Rough figures, taken from calculations and perturbed at random

1. 4H-SiC, defect pair of a Si vacancy defect and an Al atom occupying a Si lattice site: approximate HSE (remark: Al_Si–v_Si can rearrange into a lower defect) (−2/−3) thermodynamic transition level above the valence band edge 2.96 eV
2. C in No. 227, defect pair of an interstitial H atom and a substitutional B atom: approximate HSE (0/−1) thermodynamic transition level above the valence band edge 3.77 eV
3. wurtzite GaN in P63mc, Fe on Ga's site next to In on Ga's site: approximate HSE (+1/0) thermodynamic transition level above the valence band edge 0.29 eV
4. alpha-Al₂O₃, defect pair of an O vacancy defect and a Ca atom occupying an Al lattice site: approximate HSE (0/−1) thermodynamic transition level above the valence band edge 4.94 eV
5. wurtzite AlN in P63mc, C on N's site next to Ti on Al's site: approximate HSE (0/−1) thermodynamic transition level above the valence band edge 4.33 eV
6. α-quartz SiO₂, defect pair of an interstitial Cu atom and a N atom occupying an O lattice site: approximate HSE (+1/0) thermodynamic transition level above the valence band edge 2.7 eV